Rough figures, taken from calculations and perturbed at random

A Si atom occupying a Ga site paired with a Sn atom occupying a Ga site in zinc-blende GaAs (space group F-43m) was studied in approximate HSE06, where its fixed-charge binding energy for Si_Ga(+1) + Sn_Ga(+1) → Si_Ga–Sn_Ga(+2) equals -0.25 eV.
Interstitially diffusing Br in charge state -1 in ZnO (wurtzite) was studied in approximate r2SCAN, where its migration enthalpy (in all three dimensions) equals 1.21 eV.
Within approximate HSE06, Y occupying one Hf site adjacent to C substituting for O in o-HfO2 (space group Pca21) is found to have a binding energy (positive if they attract) (C_O(0) + Y_Hf(-1) → C_O–Y_Hf(-1)) of 0.48 eV.
A complex of chlorine on the oxygen site and a hydrogen atom at an interstitial site in monoclinic ZrO2 (space group P21/c) was studied in approximate HSE06 (remark: at or just beyond a band edge in HSE06), where its ε(-1/-2) − E_V equals 5.17 eV.
An empty As lattice site immediately neighbouring a single Be atom replacing Ga in In0.5Ga0.5As, with In and Ga in alternate (001) planes (the real alloy is mostly random) was studied in approximate HSE06, where its binding energy (positive if they attract) (Be_Ga(-1) + v_As(+1) + 2 h⁺ → Be_Ga–v_As(+2)) equals 0.79 eV.
Interstitial Ta atoms in charge state +1 in zinc-blende ZnTe (unpaired electrons: 2) was studied in approximate r2SCAN (remark: The search reached its limit of time before it had tried every likely hop, so a lower path is likelier than usual), where its hopping barrier for long-range diffusion (in all three dimensions) equals 0.9 eV.
Within approximate HSE06, the N_Ge-O_i complex in diamond-cubic Ge is found to have a thermodynamic charge transition level (0/-1) from the valence band of 0.31 eV.
Within approximate HSE06, substitutional N on the O site adjacent to Al occupying one In site in bixbyite In2O3 (space group Ia-3) is found to have a binding energy (positive if they attract) (Al_In(0) + N_O(+1) → Al_In–N_O(+1)) of 0.3 eV.
A single Si vacancy as a nearest neighbour of an interstitial O atom in zinc-blende SiGe (an ordered alloy) was studied in approximate HSE06 (remark: v_Si–O_i(0) can rearrange into a lower defect), where its pair binding energy for a Fermi level at the valence band's top equals 1.18 eV.
An O atom at an interstitial site in cubic Y2O3 was studied in approximate HSE06, where its transition level above valence band (+1/0) equals 0.79 eV.
Al on Ti's site next to La on Sr's site in tetragonal SrTiO3 was studied in approximate HSE06 (remark: sensitive to the host's soft mode; the perfect host can distort, which the reference lacks), where its energy lowering upon pairing, Al_Ti(+1) + La_Sr(+1) → Al_Ti–La_Sr(+2) equals 0.05 eV.
Substitutional Al on the C site in the first coordination shell of a single C vacancy in cubic diamond (C) was studied in approximate HSE06, where its pair binding energy at total charge +1 equals 6.44 eV.
Within approximate HSE06, one As atom in place of a host Si atom paired with S on the O sublattice at nearest-neighbour distance in α-quartz SiO2 is found to have a transition level above valence band (+1/0) of 4.77 eV.
A single N atom replacing O in the first coordination shell of the F_O substitutional defect in periclase (MgO) was studied in approximate HSE06 (remark: F_O–N_O(+4) may not be converged), where its transition level below conduction band (+4/+2) equals 5.67 eV.
Within approximate HSE06, O occupying one C site and the V_Si defect on neighbouring sites in 4H-SiC (space group P63mc) is found to have a (0/-1) level measured from the valence band maximum of 1.6 eV.
Within approximate HSE06, interstitial Li atoms in the +1 charge state in GaSb (space group F-43m) (zinc-blende) is found to have a migration enthalpy (in all three dimensions) of 0.27 eV.
Substitutional O on the N site next to the Fe_Ga substitutional defect in wurtzite GaN was studied in approximate HSE06, where its pair binding energy for a Fermi level at mid-gap equals -0.1 eV.
Within approximate HSE06, the O vacancy paired with the O vacancy in cubic Sc2O3 (space group Ia-3) is found to have a stabilization energy of the pair in v_O(0) + v_O(+1) → v_O–v_O(+1) of 0.68 eV.
The O-on-N substitution immediately neighbouring one Y atom in place of a host Al atom in wurtzite AlN was studied in approximate HSE06, where its ε(+1/-1) above the valence band maximum equals 4.43 eV.
Interstitial Cr atoms in charge state +1 in Si3N4 (β-phase, unpaired electrons: 5) was studied in approximate r2SCAN, where its migration energy (along [0 0 1]) equals 0.25 eV.
Within approximate HSE06, La on Zr's site next to Sr on Hf's site in Hf0.5Zr0.5O2 in hafnia's polar orthorhombic form, with Hf and Zr in alternate (001) planes is found to have a ε(0/-1) measured down from the conduction band edge of 4.81 eV.
Within approximate HSE06, Hf on Ge's site next to a vacancy of O in alpha-quartz GeO2 (space group P3121) is found to have a transition level above valence band (+2/0) of 3.45 eV.
The F_i defect paired with an extra F atom between lattice sites at nearest-neighbour distance in InGaZnO4 (space group P2/m) (an ordered alloy) was studied in approximate HSE06 (remark: F_i can rearrange into a lower defect), where its Fermi-level-dependent binding energy at mid-gap equals 1.47 eV.
Within approximate HSE06, a single Hf atom replacing Al paired with the Zr_Al substitutional defect at nearest-neighbour distance in α-Al2O3 is found to have a neutral-state association energy of 1.23 eV.